Machine-learning estimates, not calculations

Formula; Space group; Case; Functional; Result
monoclinic HfO2; P21/c; interstitial F next to interstitial Na; ML-estimated hybrid DFT (HSE06); Eb (> 0 is attractive) for (Fᵢ–Naᵢ)⁰ formed from Fᵢ¹⁻ + Naᵢ¹⁺ 0.67 eV
4H-SiC; P63mc; Al on C's site next to N on C's site; estimated hybrid DFT (HSE06); Eb (> 0 is attractive) for neutral defects 2.56 eV